cubic SiGe (110) on top of hexagonal Ta2AlC (0001), fit 2 / ML-r2SCAN+rVV10 (remark: this method failed a lab check) / work of separation 3.92 J/m²
C15 LuIr2 (110) on top of tetragonal PbTiO3 (100) / ML-r2SCAN+rVV10 (remark: this method failed a lab check) / work of separation 2.51 J/m²